Surrogate-model predictions

ZrO2, La_i in charge state +3, tetragonal | ML-r2SCAN | migration barrier 2.46 eV
SiC [P63mc], vacancy-mediated K diffusion, 4H, on Si's site, paired with a vacancy of Si, charge +1 | surrogate r2SCAN | energy barrier for diffusion (excluding formation) 4.75 eV